ML-r2SCAN predicts that scandium phosphide (Sc7P9) (C2/m, monoclinic) has a bulk modulus of 95 GPa.
ML-r2SCAN predicts that Cd4 Fe5 K1 Mo1 S14 (P1, triclinic) has an elastic shear modulus of 12.6 GPa.